Machine-learning estimates, not calculations

## Fm-3m Pt(111) on P-3m1 CaCd2Sb2(01-11)
estimated r2SCAN+rVV10 results
remark: this method failed a lab check: work of separation
work of separation: 2.43 J/m^2

## dititanium nitride (110) [P4₂/mnm]/Nb₃Si₂(110) [P4/mbm] interface
estimated r2SCAN+rVV10 results
work of separation: 4.65 J/m^2

## rubidium sulfide (110) [Fm3̄m]/rhodium(III) oxide (100) [Pbcn] interface
estimated r2SCAN+rVV10 results
work of separation: 0.9 J/m^2

## YIr₂(110) [Fd3̄m]/lithium(100) [Im3̄m] interface
estimated r2SCAN+rVV10 results
work of separation: 2.75 J/m^2

## I-42d AgInS2(101) on I-42d CdSnAs2(110)
estimated r2SCAN+rVV10 results
work of separation: 0.48 J/m^2

## tantalum disilicide (0001) [P6₄22]/sodium selenide (111) [Fm3̄m] interface
estimated r2SCAN+rVV10 results
remark: this method failed a lab check: work of separation
work of separation: 1.03 J/m^2

## Im-3m V(110) on Fm-3m Pd(111)
estimated r2SCAN+rVV10 results
work of separation: 5.88 J/m^2

## P63/mmc Ti2AlC(0001) on Fd-3m LaRu2(110)
estimated r2SCAN+rVV10 results
work of separation: 4.19 J/m^2